These calculated values have been blurred a little, so none is exact

{"compound": "HfO2", "space_group": "Pca21", "system": "Sn migration by the interstitial mechanism, polar orthorhombic, charge 0", "method": "approximate DFT (r2SCAN)", "migration barrier along [1 0 0] [eV]": 1.06}
{"compound": "diamond cubic elemental silicon", "system": "N_Si–Al_Si pair", "method": "approximate hybrid DFT (HSE06)", "remark": "at or just beyond a band edge in HSE06", "(2-/-) level relative to the valence band maximum [eV]": 1.72}
{"compound": "HfZrO4", "space_group": "Pc", "system": "Ge migration by the interstitial mechanism, ordered ferroelectric, charge +4", "method": "approximate DFT (r2SCAN)", "migration barrier along [1 0 0] [eV]": 2.01}
{"compound": "alpha-aluminum(III) oxide", "space_group": "R-3c", "system": "N_O–Hf_Al pair", "method": "approximate hybrid DFT (HSE06)", "(2-/-) level relative to the valence band maximum [eV]": 7.99}
{"compound": "monoclinic ZrO2", "space_group": "P21/c", "system": "Nb on Zr's site", "method": "approximate hybrid DFT (HSE06)", "(0/+) level relative to the valence band maximum [eV]": 3.66}
{"compound": "4H-carborundum", "system": "vanadium on the silicon site paired with chlorine on the carbon site", "method": "approximate hybrid DFT (HSE06)", "binding energy for Cl_C[2+] + vanadium_Si[0] ⇌ (Cl_C-vanadium_Si)[2+] (> 0 is attractive) [eV]": 2.92}